Estimates, from a fitted model

Columns: ML-estimated direct gap [eV]; ML-estimated dielectric constant; ML-estimated volume per atom V₀ [Å^3]; ML-estimated band gap energy [electron volts]
strontium arsenide (Sr₃As₂) = 1.4 16 32.3 1.17
Nd₂Cs₃Cl₉ (Pnma) = 6.4 8 32.6 6.41
Ga₈SbAs₇ (F4̄3m) = 1.2 14 23.4 1.08
Fe₂Ru₂O₇ = 0.78 20 10.27 0.78
Sn₀.₈In₀.₂S = 1.5 34 24.3 1.25
Cd3Ag2Ge2S8 = 2.7 9 23.1 2.36
Mg₂Os₂O₇ = 0.34 20 10.74 0.16
EuErAgSe₃ (Cmcm) = 1.7 14 25.1 1.77
Ba₁.₈₁₂H₂.₆₁₈Cl₀.₈₆Br₀.₁₄ = 3.8 10 21.2 3.16
Na₂TiO₃ = 5.0 11 13.04 4.18
GeS₀.₈O₀.₂ = 1.8 17 21.0 1.69
Ga₁.₈In₀.₂O₃ = 4.9 11 10.80 4.64
CsCaZrAsS6 = 2.7 14 26.7 2.23
Cs₃Nd₂Ti₂VO₁₁ = 4.0 19 16.55 3.06
NaBi₂Cl₇ = 4.2 17 27.3 3.40
HfSnSe₃ = 1.1 29 26.1 0.98
Ba₆C₂Se₃I₆Cl₆ = 3.5 9 33.5 3.06
Na₃InBr₆ = 4.3 7.0 30.2 3.48
MgTlSbS₄ = 2.5 17 25.1 2.01
(AlH3NH3)3Bi2F9 = 5.3 7.8 10.01 4.06
Y3C3N7 = 4.2 10 13.86 3.93
Mn0.1Sb0.9O2 = 3.1 14 12.77 2.96
Ge₃P₃Ir = 1.6 20 17.39 1.30
GaP₀.₉₆Bi₀.₀₄ (F4̄3m) = 2.1 12 20.7 2.08